Machine-learning estimates, not calculations

At the ML-HSE06 level, Cl occupying one C site and one Cl atom in place of a host C atom side by side in zinc-blende SiC shows a charge-conserving binding energy for Cl_C(+1) + Cl_C(+1) → Cl_C–Cl_C(+2) of 0.23 eV. According to ML-HSE06, Ba substituting for Hf next to an extra, interstitial Co atom in monoclinic HfO2 has an energy gain upon Ba_Hf(-2) + Co_i(+2) → Ba_Hf–Co_i(0) of 1.31 eV. At the ML-HSE06 level, the nearest-neighbour configuration of C occupying one Al site and the Ni interstitial in wurtzite AlN (P63mc) shows a pair binding energy (C_Al(+1) + Ni_i(+2) → C_Al–Ni_i(+3)) of 0.1 eV. According to ML-HSE06, C on O's site next to Fe on Al's site in theta-Al2O3 has an energy lowering upon pairing, C_O(+3) + Fe_Al(0) → C_O–Fe_Al(+3) of 1.9 eV. According to surrogate HSE06, one Cu atom in place of a host Zr atom in the first coordination shell of Ba substituting for Zr in monoclinic ZrO2 (P21/c) has a binding energy (positive if they attract) (Ba_Zr(0) + Cu_Zr(0) → Ba_Zr–Cu_Zr(0)) of 1.76 eV. At the estimated HSE06 level, one Y atom in place of a host Ga atom and Li occupying one Ga site side by side in hexagonal GaN shows a binding energy for all-neutral constituents of 0.35 eV. According to ML-estimated HSE06, the N_Si-Si_i pair in silicon has a charge-neutral pair binding energy of 3.06 eV.